Neural-network predictions for known or invented materials.

Q: What does ML-DFT-r2SCAN give for Mg8Hg3PdS12 (P1) (remark: without LO-TO splitting)?
A: The top optical phonon is 370 cm-1.